Machine-learning estimates, not calculations

crystal & method & remark & result \\
\hline
K(110) deposited on HfSi(110) & surrogate r2SCAN+rVV10 & - & work of separation per unit area 0.86 J/m2 \\
ScGe(001) deposited on ZrTe(11$\bar{2}$0) & surrogate r2SCAN+rVV10 & - & work of separation per unit area 1.45 J/m2 \\
RbTbSe$_{2}$(10$\bar{1}$4) deposited on As$_{2}$Te$_{3}$(001) & surrogate r2SCAN+rVV10 & - & work of separation per unit area 0.34 J/m2 \\
Nb$_{2}$AlC(0001) deposited on TbMg(100) & surrogate r2SCAN+rVV10 & - & work of separation per unit area 3.16 J/m2 \\
P-62m Pd2Ge(11-21) on P63/mmc Mg(10-11) & surrogate r2SCAN+rVV10 & - & work of separation per unit area 2.32 J/m2 \\
YNi$_{2}$(100) deposited on Hf(0001) & surrogate r2SCAN+rVV10 & - & work of separation per unit area 3.69 J/m2 \\
monoclinic MoO$_{2}$(010) deposited on HfIr$_{3}$(110) & surrogate r2SCAN+rVV10 & - & work of separation per unit area 2.44 J/m2 \\
Ca(111) coating on BeAl$_{2}$O$_{4}$(100) (olivine structure) & surrogate r2SCAN+rVV10 & this method failed a lab check: a work of adhesion's change between two substrates & interface separation energy 1.99 J/m2 \\
Au(111) deposited on Cs(100) & surrogate r2SCAN+rVV10 & - & work of separation per unit area 1.22 J/m2 \\
Mo$_{2}$C(010) deposited on RuB$_{2}$(100) & surrogate r2SCAN+rVV10 & - & work of separation per unit area 4.46 J/m2 \\
P4/nmm LaOF(100) on Pnma LaYO3(100) & surrogate r2SCAN+rVV10 & - & work of separation per unit area 1.34 J/m2 \\
Hf$_{2}$Ge(101) deposited on BaS$_{3}$(101) & surrogate r2SCAN+rVV10 & this method failed a lab check: work of separation & work of separation per unit area 2.31 J/m2 \\
W$_{2}$C(101) deposited on MnIr(110) & surrogate r2SCAN+rVV10 & - & work of separation per unit area 4.45 J/m2 \\
CdF$_{2}$(111) deposited on BP(111)B & surrogate r2SCAN+rVV10 & - & work of separation per unit area 0.85 J/m2 \\
P63/mmc NiAs(10-11) on Pnma LaYO3(001) & surrogate r2SCAN+rVV10 & this method failed a lab check: work of separation & work of separation per unit area 1.38 J/m2 \\
R-3m KDyS2(0001) on R-3m Sr2NBr(0001) & surrogate r2SCAN+rVV10 & - & work of separation per unit area 0.29 J/m2 \\
Ta$_{4}$AlC$_{3}$(0001) deposited on rhombohedral InSe(0001) & surrogate r2SCAN+rVV10 & this method failed a lab check: work of separation & work of separation per unit area 1.57 J/m2 \\
TiC(100) deposited on Ca$_{3}$SnO(100) & surrogate r2SCAN+rVV10 & this method failed a lab check: work of separation & work of separation per unit area 1 J/m2 \\
GaPO$_{4}$(10$\bar{1}$0) deposited on BeSiN$_{2}$(100) & surrogate r2SCAN+rVV10 & - & work of separation per unit area 1.71 J/m2 \\
Lu(10$\bar{1}$1) deposited on TaSi$_{2}$(0001) & surrogate r2SCAN+rVV10 & - & work of separation per unit area 3.32 J/m2 \\
Ir(111) coating on Mo$_{5}$Si$_{3}$(101) (W5Si3 structure) & surrogate r2SCAN+rVV10 & this method has passed no lab check, and failed one on pairs that react & interface separation energy 5 J/m2 \\
Ca(111) coating on BN(0001) (layered boron nitride structure) & surrogate r2SCAN+rVV10 & this method failed its lab check & interface separation energy 0.18 J/m2 \\
ErAs(100) deposited on HfN(100) & surrogate r2SCAN+rVV10 & - & work of separation per unit area 1.52 J/m2 \\
P-3m1 PtTe2(0001) on F-43m AlAs(111)B & surrogate r2SCAN+rVV10 & this method failed a lab check: work of separation & work of separation per unit area 0.66 J/m2 \\